Machine-learning estimates, not calculations

Task: estimate the estimated r2SCAN+rVV10 result for ε-GaSe(0001) grown on tetragonal Cs2HgO2(101).
Answer: ideal work of separation 0.16 J/m^2

Task: estimate the estimated r2SCAN+rVV10 result for trigonal GaPO4(0001) grown on trigonal SrGeTeO6(0001).
Answer: ideal work of separation 2 J/m^2

Q: What does estimated r2SCAN+rVV10 give for trigonal La2O3(01-11) grown on trigonal CaCd2Sb2(0001)?
A: The ideal work of separation is 0.68 J/m^2.

Q: What does estimated r2SCAN+rVV10 give for C2/c Nb2O5(111) on P63mc CdS(11-20)?
A: The ideal work of separation is 0.48 J/m^2.

Task: estimate the estimated r2SCAN+rVV10 result for face-centered cubic Au(111) grown on cubic YB6(111).
Answer: ideal work of separation 1.94 J/m^2

Task: estimate the estimated r2SCAN+rVV10 result for Fm-3m TiN(100) on Pmn21 Cu2CdGeS4(010) (remark: this method failed a lab check: work of separation).
Answer: ideal work of separation 0.78 J/m^2

Q: What does estimated r2SCAN+rVV10 give for rhombohedral LiCoO2(10-14) grown on cubic ZnAl2O4(110)?
A: The ideal work of separation is 1.4 J/m^2.

Q: What does estimated r2SCAN+rVV10 give for HfO2(010) [Pbca] grown on tetragonal KAlF4(001)?
A: The ideal work of separation is 0.26 J/m^2.

Q: What does estimated r2SCAN+rVV10 give for tetragonal CoGa3(001) grown on FeB-type TiB(001)?
A: The ideal work of separation is 4.07 J/m^2.

Task: estimate the estimated r2SCAN+rVV10 result for Pm-3m HoRh(110) on Fm-3m Pt(100).
Answer: ideal work of separation 4.6 J/m^2

Task: estimate the estimated r2SCAN+rVV10 result for orthorhombic BaAg2(011) grown on rutile-type IrO2(100).
Answer: ideal work of separation 2.3 J/m^2

Task: estimate the estimated r2SCAN+rVV10 result for rhombohedral RbTbS2(0001) grown on monoclinic BiSe2(10-1).
Answer: ideal work of separation 0.47 J/m^2

Q: What does estimated r2SCAN+rVV10 give for L12 NbRh3(100) grown on rhombohedral RbLuS2(10-11) (remark: this method failed a lab check: work of separation)?
A: The ideal work of separation is 1.25 J/m^2.

Task: estimate the estimated r2SCAN+rVV10 result for cubic HfRu(100) grown on hexagonal Nb4AlC3(0001).
Answer: ideal work of separation 5.06 J/m^2

Task: estimate the estimated r2SCAN+rVV10 result for orthorhombic IrSi(010) grown on pyrochlore Bi2Ru2O7(111).
Answer: ideal work of separation 2.75 J/m^2

Q: What does estimated r2SCAN+rVV10 give for hexagonal Cr2AlC(0001) grown on hexagonal YSi2(10-11)?
A: The ideal work of separation is 3.74 J/m^2.